Y3Rh2Ge7 [Cmmm] by ML-r²SCAN => modulus of rigidity (G) 39.0 GPa
Sr3CaBe4SN6 [P21/c] by ML-r²SCAN => modulus of rigidity (G) 56 GPa
V4Cr7RuRh [P-62m] by ML-r²SCAN => modulus of rigidity (G) 89 GPa
AlBi2Se2Br4 [P-1] by ML-r2SCAN+rVV10 => modulus of rigidity (G) 6.8 GPa